{"compound": "HfCa2Zn6", "space_group": "P6/mmm", "method": "ML-r2SCAN", "bulk over shear modulus": 1.83}
{"compound": "tetragonal SnPtCo2", "space_group": "P4/mmm, no. 123", "method": "ML-r2SCAN", "bulk over shear modulus": 2.30}
{"compound": "monoclinic Ho4Sn3GeRh2", "space_group": "C2/m, no. 12", "method": "ML-r2SCAN", "bulk over shear modulus": 2.15}
{"compound": "triclinic Ca2Mn3ZnNi2P4Ru2", "space_group": "P-1, no. 2", "method": "ML-r2SCAN", "bulk over shear modulus": 1.78}
{"compound": "Mg2Pt2Ca3", "space_group": "C2/m", "method": "ML-r2SCAN", "bulk over shear modulus": 2.08}
{"compound": "trigonal Ti3ZrSr4Sb8", "space_group": "P-31m, no. 162", "method": "ML-r2SCAN", "bulk over shear modulus": 1.72}
{"compound": "triclinic La35H24N2O14Rh2", "space_group": "P-1, no. 2", "method": "ML-r2SCAN+rVV10", "bulk over shear modulus": 1.98}
{"compound": "tetragonal AgRuSrP", "space_group": "P4/nmm, no. 129", "method": "ML-r2SCAN", "bulk over shear modulus": 2.33}
{"compound": "Tl6BF12", "space_group": "R-3", "method": "ML-r2SCAN", "bulk over shear modulus": 4.55}
{"compound": "cubic CuMgCo2", "space_group": "Fm-3m, no. 225", "method": "ML-r2SCAN", "bulk over shear modulus": 2.45}
{"compound": "monoclinic Tm6As2P3Se", "space_group": "C2/m, no. 12", "method": "ML-r2SCAN", "bulk over shear modulus": 1.40}
{"compound": "tetragonal Rh2SrF11", "space_group": "I4/mcm, no. 140", "method": "ML-r2SCAN", "bulk over shear modulus": 2.29}